{"compound": "SrSnS3", "space_group": "P42/m", "method": "ML-r²SCAN and r²SCAN+rVV10", "ε(0)": 12.2}
{"compound": "NiO8Tc2", "space_group": "C2/m, monoclinic", "method": "ML-r²SCAN+U and HSE06", "ε(0)": 5.44}
{"compound": "thortveitite-type Lu2O7Si2", "method": "ML-PBE0", "ε(0)": 8.6}
{"compound": "MgSb2O6", "space_group": "Pbcn", "method": "ML-HSE06", "ε(0)": 9.7}